Surrogate-model predictions

Pm-3n W (110)/Pnma YAlO3 (100) junction by estimated r2SCAN+rVV10 (remark: this method failed a lab check: work of separation) -> work of separation per unit area 2.58 J/m²